A fitted model's guesses for real and hypothetical materials (not first-principles results):

crystal & symmetry & functional & −Re(ε)/Im(ε) at a wavelength of 633 nm \\
\hline
In-Cu-Pd-Au compound In₄Cu₉Pd₉Au₂ & Cmc2₁ & ML-r2SCAN meta-GGA & 0.62 \\
strontium rhodium germanide (SrRh₂Ge) & R3̄m & ML-r2SCAN meta-GGA & 0.23 \\
manganese rhodium indium boride (Mn₂Rh₅InB₂) & P4/mbm & ML-r2SCAN meta-GGA & 0.02 \\
Ba2Ni3PtSn4 & P-4m2 & ML-r2SCAN meta-GGA & 0.47 \\
La-Co-Zn compound La₃Co₂Zn₉ & Pa3̄ & ML-r2SCAN meta-GGA & 0.19 \\
Ca₃Ge₄Si₂ & C2/m & ML-r2SCAN meta-GGA & 0.04 \\
MgNbCu₄BIr & P4/mmm & ML-r2SCAN meta-GGA & 0.07 \\
Ta3Ti2Pt & P4/mmm & ML-r2SCAN meta-GGA & 0.42 \\